Wherever a method is named below, the value is a machine-learned estimate of what it would give, not a calculation or measurement. Some random noise has been added.

ML-estimated HSE06 | a single Sc interstitial immediately neighbouring one Ni atom in an interstitial position in Ga2O3 | binding energy (separated minus paired, all defects neutral) | -0.4 eV
The value we adopt for the ML-estimated HSE06 total vacancy-dopant binding energy of the dopant-decorated vacancy B2SbV in Si (Fd-3m) (remark: all defects neutral) is 2.9 eV.
Q: What is the ML-estimated r2SCAN segregation energy per dopant atom for P occupying one Si site at the SiGe(110) face beneath a layer of V3Ge (relaxed from COD 1538974) (remark: an idealized interface)? A: -1.5 eV.
The ML-estimated r2SCAN value of the relaxed work of separation (cost per unit area of detaching the film, with the impurity on the more favourable face) for the Pd(001)/Sr-ended orthorhombic perovskite-type SrHfO3(101) interface after the addition of an amount of Mg equivalent to 0.56 ML (remark: not checked against measurements) is about 1.28 J/m2.
For a system consisting of a complex of O on the Si sublattice and an extra Mo atom between lattice sites at nearest-neighbour separation in silicon (remark: all defects neutral), the ML-estimated HSE06 pair binding energy is 1.9 eV.
For the best-site segregation energy (interface minus semiconductor interior) for Sb substituting for Ge where Lu5Si3 (relaxed from COD 7222809) meets Ge(001) (remark: an idealized interface), the ML-estimated r2SCAN value is -0.8 eV.
Next is the 1NN complex of an extra Li atom between lattice sites with Zn at a site normally held by Si in β-Si3N4 (remark: all defects neutral), where ML-estimated HSE06 puts the pairwise binding energy at 5.4 eV.
According to ML-estimated HSE06, the pair binding energy for the nearest-neighbour configuration of an extra Cl atom between lattice sites and a single O vacancy in rutile GeO2 (remark: all defects neutral) equals 7.5 eV.
Entry for silicon with a substitutional Ta atom sitting right next to the Te-on-Si substitution: ML-estimated HSE06 neutral-pair binding energy = about 1.2 eV.
For reference, the ML-estimated HSE06 binding energy (energy released when two neutral defects form a neutral pair) for HfSiO4 containing In on the Si sublattice and the Au_Hf substitutional defect as nearest neighbours is about 0.3 eV.
Turning to a defect pair in SiGe, ordered as zinc blende (the real alloy is random) with N on the Si sublattice next to Ta at an interstitial site (remark: all defects neutral), the ML-estimated HSE06 binding energy amounts to 2.82 eV.
[ML-estimated r2SCAN] The minimum segregation energy (interface minus semiconductor interior, at the most favourable site) for the Hf5Ga3 (relaxed from COD 1523286)/SiGe(001) interface with the Sc interstitial (remark: an idealized interface) is -2.45 eV.
We report the ML-estimated HSE06 overall cluster binding energy (all species neutral, positive when more stable than the fully separated parts) for the B2AsV cluster in Ge (Fd-3m) as about 1.9 eV.
